Surrogate-model predictions

| compound | functional | remark | work of separation (WoS) [J/m^2] |
|---|---|---|---|
| P63/mmc RhTe(10-11) on P63/mmc MoTe2(0001) | ML-predicted r²SCAN+rVV10 | this method failed a lab check: work of separation | 0.4 |
| Ccce AuSn4(010) on F-43m ScPtSb(110) | ML-predicted r²SCAN+rVV10 | this method failed a lab check: work of separation | 1.38 |